## Al4Si3 (space group P4/mmm)
ML-DFT (r2SCAN) results
Im ε_inter at ħω = 1 eV: 35.7